film of a-Hf₀.₈Si₀.₂O₂ on InAs by ML-r²SCAN with hybrid band edges (remark: a learned potential made the glass; this method failed a lab check) => conduction-band offset ΔE_c (Hf₀.₈Si₀.₂O₂ relative to InAs) 3.71 eV
Na-doped Rh at 750 K by ML-r2SCAN => free energy of grain boundary segregation -0.73 eV
glassy Si₀.₉Zr₀.₁O₁.₆₃₄N₀.₂₄₄ by ML-r2SCAN (remark: a learned potential made the glass) => static k value 5.16
R3m InSe(0001) on C2/c BiVO4(010) by ML-r²SCAN+rVV10 (remark: this method failed a lab check) => ideal work of separation (W_sep) 0.29 J m⁻²
orthorhombic Sr₃LaFe₂O₈ (space group Amm2) by ML-r²SCAN+U (remark: without LO-TO splitting) => highest phonon wavenumber at q = 0 (without LO–TO splitting) 613 cm^-1
rhombohedral HfTiBi₆W₆O₃₁ (space group R3m) by ML-r2SCAN => optical permittivity ε_opt 5.03
glassy As₅₀Te₂₀Se₂₅S₅ by ML-r²SCAN+rVV10 (remark: a learned potential made the glass) => E-modulus 17.8 GPa
monoclinic Li₃TiTc₃GeO₁₆ (space group Pm) by ML-r2SCAN => static dielectric constant κ 9.0